Estimated by a model fitted to DFT

Compound; Functional; Remark; Result
Pd(111) on CaMoO4(112) (scheelite structure); ML-r2SCAN+rVV10; this method failed a lab check: a work of adhesion's change between two substrates; reversible work per unit area to separate the interface into two free surfaces 0.81 J/m^2
tetragonal CaZnF4 (112) on top of tetragonal CuAlS2 (101); ML-r2SCAN+rVV10; -; work per unit area to separate the interface into two free surfaces 1.02 J/m^2
cubic LaRh2 (100) on top of orthorhombic Ni3B (011); ML-r2SCAN+rVV10; -; work per unit area to separate the interface into two free surfaces 3.55 J/m^2
cubic Pb (110) on top of cubic Ge (110); ML-r2SCAN+rVV10; this method failed a lab check: work of separation; work per unit area to separate the interface into two free surfaces 1.31 J/m^2
Al (111)/La2SiO5 (100) stack; ML-r2SCAN+rVV10; this method failed a lab check: a work of adhesion's change between two substrates; reversible work per unit area to separate the interface into two free surfaces 1.03 J/m^2
Fm-3m PbTe(100) on R-3m BaNiF6(10-10); ML-r2SCAN+rVV10; -; work per unit area to separate the interface into two free surfaces 0.96 J/m^2
cubic Pb (100) on top of tetragonal MnPt (110); ML-r2SCAN+rVV10; -; work per unit area to separate the interface into two free surfaces 1.97 J/m^2
hexagonal V2AlC (0001) on top of hexagonal Zr5Si3 (0001); ML-r2SCAN+rVV10; -; work per unit area to separate the interface into two free surfaces 4.3 J/m^2
Rh (001)/Mo2N (101) stack; ML-r2SCAN+rVV10; this method has passed no lab check, and failed one on pairs that react; reversible work per unit area to separate the interface into two free surfaces 4.39 J/m^2
TaN (11-20) (P-6m2) on top of tetragonal TiAl3 (001); ML-r2SCAN+rVV10; -; work per unit area to separate the interface into two free surfaces 3.79 J/m^2
rhombohedral RbTmO2 (0001) on top of rhombohedral SmSI (0001); ML-r2SCAN+rVV10; -; work per unit area to separate the interface into two free surfaces 0.28 J/m^2
tetragonal MoSi2 (001) on top of cubic CdTe (111)B; ML-r2SCAN+rVV10; this method failed a lab check: work of separation; work per unit area to separate the interface into two free surfaces 0.77 J/m^2
Pm-3m LaCd(100) on Pm-3m TbZn(100); ML-r2SCAN+rVV10; -; work per unit area to separate the interface into two free surfaces 2.18 J/m^2
cubic TaN (100) on top of hexagonal TiSe (10-10); ML-r2SCAN+rVV10; -; work per unit area to separate the interface into two free surfaces 1.17 J/m^2
rhombohedral Sr2NBr (0001) on top of tetragonal YPO4 (100); ML-r2SCAN+rVV10; -; work per unit area to separate the interface into two free surfaces 0.27 J/m^2
orthorhombic NbB (001) on top of cubic CaO (100); ML-r2SCAN+rVV10; this method failed a lab check: work of separation; work per unit area to separate the interface into two free surfaces 1.18 J/m^2